A fitted model's guesses for materials that may not exist (not simulated directly):

[ML-r²SCAN+rVV10] Ag4SO4Te (P-1, No. 2): estimated energy gap = 0.92 eV